Output of a DFT surrogate for known or invented materials (not first-principles results).

## Ca3IrZn3 in No. 12
ML-r2SCAN results
lightness in the CIE L*a*b* color space: 79.4

## PoGe2 in Pnnm
ML-r2SCAN results
lightness in the CIE L*a*b* color space: 78.9

## La3Al2Cu4 in No. 12
ML-r2SCAN results
lightness in the CIE L*a*b* color space: 81.2

## Ho5Ta3AlIn3Ru9 in No. 193
ML-r2SCAN results
lightness in the CIE L*a*b* color space: 78.3